At the ML-r2SCAN level, the a-Al2O3–Ti3Zr interface, with 7 interfacial O atoms per nm² (remark: a learned potential made the glass) shows a unrelaxed work of separation of 2.5 J/m².